Surrogate-model predictions (not first-principles results)

La2Ti2Fe24B11 [Fm-3m] by ML-r²SCAN → estimated band gap 0.00 eV
Sc2TeS2 [Fdd2] by ML-HSE06 → estimated band gap 1.33 eV
Ba16Sr2MgBi8Br2O36 [P-1], (010) facet by ML-r²SCAN → surface energy σ 0.63 J m-2
Fe0.53Co0.22Ba0.2P0.05 metallic glass by ML-r²SCAN (remark: a learned potential made the glass) → energy of formation 0.06 eV per atom
Ni3Al2Cu [P4/mmm], (102) facet by ML-r²SCAN → work function φ 4.71 eV
CaPd2Bi [Fm-3m], (211) facet by ML-r²SCAN → work function φ 3.42 eV
TiAgNi2 [Fm-3m], (111) facet by ML-r²SCAN → surface energy σ 1.83 J m-2
AgNbO3/Sr0.5Ba0.5GeO3 heterostructure, strained to SrTiO3 (001) by an ML model of a dielectric-dependent hybrid with spin–orbit coupling (remark: this method failed a lab check) → valence band offset ΔE_v (positive if lower in the second layer) 0.55 eV